Estimates, from a fitted model

Each compound, then its ML-estimated thermal conductivity [W/(m K)]
Na3MgH5 | 4.32
Zn2SiSnP4 | 11.5
Pr2Zn6Cr3P12 | 2.35
NaAuO2 | 5.1
Rb3Ca2Bi2Br6Cl7 | 0.419
CeOCrSe2 | 1.80
Mn0.92Cu0.08Zr6.2 | 6.9
PtSi3 | 16.6
Al3GdNi7O28V6 | 3.27
Ca2MgV2(H2O5)2 | 2.47
Na3GaF6 | 2.99
CoGeTe3 | 1.60
Sc6Mn3Zn8Se18S2 | 1.55
CoHg3Pr | 10.8
KAgTe | 1.03
BiSb | 10.5
CeMg0.7Sb0.14As1.86 | 1.50
Al8Te | 42.4
NiCuS2 | 7.4
ZrHgS3 | 1.24
Co2Sb [P4/nmm] | 13.5
KBiPb2S4 | 0.69
NaLi2I3 | 0.77
CuBiSeCl2 | 0.82
Ti0.4Nb0.6VMo [Im-3m] | 30.6
Ba5Al2Sb6 | 0.92
Y4GaSbSe9 [Aea2] | 0.69
Sm3NbO7 | 0.97
NiGeAs2 | 15.6
TiCdSb | 5.8
Na3As4InCd3 | 1.33
TlZnAsO4 [Cc] | 1.34